Task: estimate the ML-r2SCAN+rVV10 result for monolayer InSe on Ru(0001).
Answer: unrelaxed work of separation 1.46 J/m²

Q: What does ML-r2SCAN with HSE06's shift give for amorphous Si0.63Hf0.37O1.04N0.64 (remark: a learned potential made the glass; this method failed a lab check)?
A: The estimated Tauc gap is 4.24 eV.

Task: estimate the ML-r²SCAN result for a neutral Lu vacancy in LuFe2C2 (space group Fddd) (Lu-rich).
Answer: formation energy 4.14 eV

Task: estimate the ML-r2SCAN with HSE06's shift result for amorphous Ti35W19Sn17As29 (at.%) (remark: a learned potential made the glass; this method failed a lab check).
Answer: estimated Tauc gap 2.17 eV

Q: What does ML-r²SCAN give for amorphous Co83Al17 (at.%) (remark: a learned potential made the glass)?
A: The formation energy is -0.02 eV/atom.

Task: estimate the ML-r2SCAN+rVV10 result for amorphous Si48Te18Se34 (at.%) (remark: a learned potential made the glass).
Answer: density 3.53 g/cm³

Task: estimate the ML-r2SCAN+rVV10 result for amorphous Ta2O5–Y2O3–SrO (66 mol% Ta2O5, 22.6 mol% Y2O3, 11.3 mol% SrO) (remark: a learned potential made the glass).
Answer: Young's modulus 93 GPa

Task: estimate the ML-r2SCAN+rVV10 result for the At4 Pb1 Sn1(151) surface (space group P2/m) (from the bulk band edges).
Answer: ionization potential 5.53 eV

Q: What does ML-r²SCAN give for amorphous Ti62Nb23Bi15 oxide (remark: a learned potential made the glass)?
A: The static dielectric constant is 30.9.

Task: estimate the ML-r²SCAN result for La2 O5 Sc2 (space group Pnma).
Answer: formation energy -3.49 eV per atom

Task: estimate the ML-r²SCAN result for Pd-doped Au at 550 K.
Answer: free energy of segregation to grain boundaries -0.06 eV

Q: What does ML-r2SCAN+rVV10 give for Al (111) bonded to rutile-structured GeO2 (100) (remark: this method failed a lab check)?
A: The work of separation is 1.65 J/m².

Task: estimate the ML-HSE06 result for the (100) surface of CaMgSc4PdSeS9 (space group P-1) (from the bulk band edges).
Answer: ionization potential 6.20 eV

Task: estimate the ML-r²SCAN result for a dilute Cr solute in Al (space group P63/mmc).
Answer: heat of solution from its element -0.23 eV

Q: What does ML-r²SCAN give for the B18 Pt1 Ru3 Si6 V8(100) surface (space group C2/m)?
A: The work function is 5.01 eV.

Q: What does ML-r²SCAN give for Mn2PdPt (space group I4/mmm)?
A: The bulk modulus is 160 GPa.